Predictions of a model fitted to DFT for real and hypothetical materials (not simulated directly)

ML-DFT-r2SCAN gives intermetallic TcW6Zn [P4/mmm] a bulk-to-shear modulus ratio of 2.14.
ML-DFT-r2SCAN gives intermetallic Ni2In2Sn [P3m1] a bulk-to-shear modulus ratio of 2.12.
ML-DFT-r2SCAN predicts that intermetallic YNiSn [Pnma] has a bulk-to-shear modulus ratio of 2.03.
ML-r2SCAN+rVV10 predicts that C12H12N2Se2 [P-1] has a bulk-to-shear modulus ratio of 2.19.
ML-r2SCAN+U gives MnTiSeO6 [P321] a bulk-to-shear modulus ratio of 2.34.
ML-DFT-r2SCAN gives intermetallic Ca4In13Bi2Rh3 [P2_1/m] a bulk-to-shear modulus ratio of 2.29.
ML-DFT-r2SCAN predicts that intermetallic Y3Sc2Ir3Zn [Amm2] has a bulk-to-shear modulus ratio of 3.08.
ML-DFT-r2SCAN gives Mg2Zn3Si3 [P-1] a bulk-to-shear modulus ratio of 2.85.